| compound | space group | system | functional | remark | result |
|---|---|---|---|---|---|
| amorphous B38N32H30 at 2.415 g/cm³ | - | - | ML-r2SCAN+rVV10 | a learned potential made the glass | elastic modulus (E) 278 GPa |
| CaZr3N4 | Pm-3m | - | ML-r2SCAN, quasi-harmonic to first order | - | r²SCAN orientation-averaged coefficient of linear thermal expansion at 300 K 7.5 ×10⁻⁶ K⁻¹ |
| Ti3Ge | P-4m2 | interchange of one Ge atom and one Ti atom, charge: 0 | ML-r2SCAN | - | close anti-site pair energy 1.71 eV |
| Y3BO6 (yttrium oxyborate) | Cmc2_1 | B-on-O antisite defect (BO), in the growth limit that most favours this defect | ML-r2SCAN+rVV10 with HSE06 band edges | further charges may be stable | defect formation energy at mid-gap 3.65 eV |
| amorphous Bi75Fe14Zn11 oxide | - | - | ML-r2SCAN | a learned potential made the glass | DC dielectric constant 23.7 |
| RbKTe2P | Fmmm | - | ML-HSE06 | - | predicted band gap 1.09 eV |
| Pt2Se3 | R-3m | - | ML-r2SCAN | - | shear modulus μ 27.2 GPa |
| ZrTiTa2B4 | I-4m2 | - | ML-r2SCAN | - | predicted band gap 0.00 eV |
| amorphous SiO2/HfO2 with an oxide layer of 75% Sn and 25% B | - | - | ML-r2SCAN | a learned potential made the glass; this method failed a lab check; the HfO2 is largely crystalline | ΔVT -0.041 V |
| amorphous SiO2/HfO2 stack with an oxide layer whose cations are 50% barium and 50% holmium | - | - | ML-r2SCAN | a learned potential made the glass; this method failed a lab check; the HfO2 is largely crystalline | ΔVT -0.921 V |
| (001) SrTi18Mo16As4 surface | P4/mmm | - | ML-r2SCAN+rVV10 | - | workfunction 2.12 eV |
| CdBe3Te4 | P-43m | Cd on Te's site | ML-r2SCAN with HSE06 band edges | further charges may be stable | acceptor ionization energy (0/−1) 1.77 eV |
| Im-3m Fe(110) on I4/mmm Sr4As2O(001) | - | - | ML-r2SCAN+rVV10 with HSE06 band edges | this method failed a lab check | n-SBH 0.10 eV |
| Cs2AuBr | P4/mmm | interchange of one Au atom and one Cs atom, charge: 0 | ML-r2SCAN+rVV10 | - | close anti-site pair energy 2.08 eV |
| Sr2CuZn4Ge3 | P-4m2 | - | ML-r2SCAN | - | intrinsic resistivity at 300 K 27.2 μΩ cm |
| ZnTiO3 (zinc metatitanate) | R-3 | Al at the Zn position (AlZn), in the growth limit that most favours this defect | ML-r2SCAN with HSE06 band edges | further charges may be stable | defect formation energy at mid-gap -0.54 eV |
| amorphous GaLuO3/GaN heterojunction | - | - | ML-r2SCAN with hybrid band edges | a learned potential made the glass; this method failed a lab check | conduction band discontinuity (insulator relative to the semiconductor) 0.92 eV |
| interface of GaAs with Al0.25Ga0.75As0.25P0.75 (substrate: InP(001)) | - | - | ML-HSE06 with spin–orbit coupling | this method failed a lab check | valence band discontinuity ΔEv (positive if higher in the first layer) 0.28 eV |
| SrSc2(SeO3)4 | P-1 | F on O's site, in the growth that favours it most | ML-r2SCAN with HSE06 band edges | further charges may be stable | defect formation energy at mid-gap 1.33 eV |
| amorphous La32As6Se62 | - | - | ML-r2SCAN | a learned potential made the glass | DC dielectric constant 23.2 |
| 1L α-In2Se3 (tetrahedral In down) in contact with Mo(100) | - | - | ML-r2SCAN+rVV10 | - | Wad (unrelaxed) 5.44 J/m² |
| (010) Cs2CuSb2 surface | Cmcm | from the bulk band edges | ML-r2SCAN+rVV10 | - | ionisation energy 2.10 eV |
| Hg2C | R-3m | - | ML-r2SCAN | - | predicted band gap 0.00 eV |
| C10H12Y2O16 | P21/c | N on O's site | ML-r2SCAN+rVV10 with HSE06 band edges | further charges may be stable | acceptor ionization energy (0/−1) 3.41 eV |